Crystal, Symmetry, System, Functional, Remark, Result
AgYbF4, I4/mcm, -, ML-r2SCAN, -, formation energy per atom -3.14 eV atom⁻¹
crystalline ZrTaC2 on amorphous ZrO2, -, -, ML-r2SCAN, a learned potential made the glass; this method failed a lab check, effective work function 3.86 eV
LaNbO4, C2/c, "Cl on O's site, in the growth that favours it most", ML-r2SCAN with HSE06 band edges, further charges may be stable, formation energy with the Fermi level at midgap 1.07 eV
Hf3Sc4S12, C2/m, -, ML-r2SCAN+rVV10, -, me* 0.73 m0
Nb3Ge4, Immm, -, ML-r2SCAN, without LO-TO splitting, highest-frequency Γ mode without LO–TO splitting 264 1/cm
Ac2SeTe2, P-3m1, -, ML-HSE06, -, formation energy per atom -1.99 eV atom⁻¹
ZnIrMg2, Cmcm, (110) face, ML-r2SCAN, -, E_vac − EF 3.53 eV
orthorhombic Cu2ZnSiS4 (010)/rhombohedral InGaZnO4 (11-20) heterojunction, -, -, ML-r2SCAN+rVV10 with HSE06 band edges, -, hole barrier from Cu2ZnSiS4 into InGaZnO4 1.67 eV
"amorphous silicon aluminum boron oxynitride (Al/(Si+Al+B) = 0.14, B/(Si+Al+B) = 0.07, N/(N+O) = 0.43)", -, -, ML-r2SCAN+rVV10, a learned potential made the glass, formation energy per atom (E_form) -2.05 eV atom⁻¹
Li2Sn2BiAs, P3m1, -, ML-HSE06, -, estimated bandgap energy 0.00 eV
InCd4Nb2BO12, P1, -, ML-r2SCAN+rVV10, -, me* 0.45 m0
AuHg2Mn3Eu2Ba2, Cm, "neutral V_Mn center, Mn-rich conditions", ML-r2SCAN, -, formation energy E_f 0.39 eV
Al2Na7Sb5, P2_1/m, -, ML-r2SCAN, -, r2SCAN-BTE orientationally averaged lattice thermal conductivity at room temperature in the isotopically pure limit 0.69 W/(m K)
BeLiRbTe2, I-4m2, Be_Rb center, ML-HSE06, further charges may be stable, E(0/-1) - E_VBM 2.13 eV
Fm-3m Co(100) on I-4 ZnIn2Se4(001), -, -, ML-r2SCAN+rVV10, this method failed a lab check, interface separation energy 1.74 J/m^2
IrRhLiO6, P312, -, ML-r2SCAN, -, bulk elastic modulus 95 GPa